Machine-learning estimates, not calculations

| formula | space group | system | functional | remark | result |
|---|---|---|---|---|---|
| monoclinic InGaZnO4 (indium gallium zinc oxide) | P2/m, no. 10 | Ca incorporated on the In sublattice neighboring the In vacancy (CaIn–VIn), ordered alloy phase | estimated HSE06 | shallow levels aren't counted | charge-state transition level (0/−1) under the CBM 1.78 eV |
| cubic BAs | - | As antisite on the B site neighboring Ni at an interstitial site (As_{B}–Ni_{i}) | surrogate HSE06 | - | association energy (> 0 is attractive) for neutral pair from neutral constituents 0.35 eV |
| HfO2 | P21/c | B migration by the interstitial mechanism, monoclinic, charge +1 | ML-r2SCAN | - | migration barrier 1.39 eV |
| In2O3 | Ia-3 | Cr migration by the interstitial mechanism, bixbyite, charge +2 | estimated r2SCAN | - | migration barrier 1.1 eV |
| quartz (SiO2) | P3221, no. 154 | Lu incorporated on the Si sublattice neighboring Na at an interstitial site (Lu_{Si}–Na_{i}) | surrogate HSE06 | - | association energy (> 0 is attractive) for Lu_{Si}⁻¹ + Na_{i}⁻¹ → (Lu_{Si}–Na_{i})⁻² 0.15 eV |
| theta-Al2O3 | C2/m | Re on Al's site next to interstitial Co | ML-predicted HSE06 | shallow levels aren't counted | charge-state transition level (−1/−2) referenced to the VBM 6.41 eV |
| rhombohedral YOF | R-3m, no. 166 | migration of the Mn interstitial, rhombohedral, charge state +2 | ML-r2SCAN | - | migration barrier 2.01 eV |
| wurtzite AlN | P63mc, no. 186 | nitrogen divacancy (VN–VN) | estimated HSE06 | - | association energy (> 0 is attractive) for V_{N}⁰ + V_{N}⁰ → (V_{N}–V_{N})⁰ 1.03 eV |
| cubic MgO (magnesium oxide) | Fm-3m, no. 225 | Fe–vacancy pair moving on the Mg sublattice, rock-salt, charge state -1 | surrogate r2SCAN | - | migration barrier 2.36 eV |
| Co | P63/mmc | Cr migration by the vacancy mechanism, hcp, on Co's site, paired with a vacancy of Co | estimated r2SCAN | - | migration barrier 0.78 eV |
| Cu2O | Pn-3m | Ag on Cu's site next to Y on Cu's site | ML-HSE06 | shallow levels aren't counted | charge-state transition level (+2/+1) referenced to the VBM 1.17 eV |
| wurtzite ZnO | - | Ag incorporated on the Zn sublattice neighboring Mo incorporated on the Zn sublattice (AgZn–MoZn) | estimated HSE06 | shallow levels aren't counted | charge-state transition level (+2/+1) referenced to the VBM 1.13 eV |
| beta-Ga2O3 | C2/m | Ti on Ga's site next to interstitial N | ML-HSE06 | - | association energy (> 0 is attractive) for Fermi energy at mid-gap 0.06 eV |
| TiO2 | P42/mnm | W migration by the interstitial mechanism, rutile, charge +4 | ML-estimated r2SCAN | - | migration barrier 1.69 eV |
| diamond-cubic Ge | Fd-3m, no. 227 | Ga on a lattice site neighboring Cl at an interstitial site (Ga_{Ge}–Cl_{i}) | estimated HSE06 | - | association energy (> 0 is attractive) for neutral pair from neutral constituents 1.32 eV |
| wurtzite GaN | - | As incorporated on the Ga sublattice neighboring Sr incorporated on the Ga sublattice (AsGa–SrGa) | ML-estimated HSE06 | - | association energy (> 0 is attractive) for As_{Ga}⁺² + Sr_{Ga}⁻¹ → (As_{Ga}–Sr_{Ga})⁺¹ 1.23 eV |